# Learned estimates of DFT results for known or invented materials (not simulated directly)

When LaPd5Te [P4/mmm] is calculated with ML-r²SCAN, the mean interband ε2 from 800 to 2500 nm is 28.
When Fe4 Ir1 Sc1 [Pmn21] is calculated with ML-r²SCAN, the mean interband ε2 from 800 to 2500 nm is 47.
When C1 Co2 La2 Sn2 [C2/m] is calculated with ML-r²SCAN, the mean interband ε2 from 800 to 2500 nm is 24.
We ran ML-r²SCAN on Al1 Ba2 V3 [Cm] and found that its mean interband ε2 from 800 to 2500 nm is 30.
We ran ML-r²SCAN on Au5 Rh6 Ti1 [Immm] and found that its mean interband ε2 from 800 to 2500 nm is 63.
When Cu1 Sc3 Si2 Zr3 [P-62m] is calculated with ML-r²SCAN, the mean interband ε2 from 800 to 2500 nm is 31.
We ran ML-r²SCAN on Sc2PtAu [Pmc21] and found that its mean interband ε2 from 800 to 2500 nm is 38.
We ran ML-r²SCAN on Co3 Pd3 Sn3 Y1 Zr2 [F-43m] and found that its mean interband ε2 from 800 to 2500 nm is 21.